A fitted model's guesses:

Calculations on Mn4CoNi3Sn4 in #6 with ML-r²SCAN yield a log-log slope of magnetic moment versus volume of 0.61. With ML-r²SCAN, we obtain for DyHf3Ir2 in #26 (remark: 4f moments left out) a log-log slope of magnetic moment versus volume of 2.56. With ML-r²SCAN, we obtain for SrCu5P2 in #166 a log-log slope of magnetic moment versus volume of 0.45. Calculations on VRh5Al4 in #123 with ML-r²SCAN yield a log-log slope of magnetic moment versus volume of 2.19. With ML-r²SCAN+U, we obtain for SrAl3In2Fe2O12 in #6 a log-log slope of magnetic moment versus volume of 0.21. Calculations on Cs3VF6 in #14 with ML-r²SCAN+U yield a log-log slope of magnetic moment versus volume of 0.00. Calculations on Y3ScOs in Cmcm with ML-r²SCAN yield a log-log slope of magnetic moment versus volume of 0.84.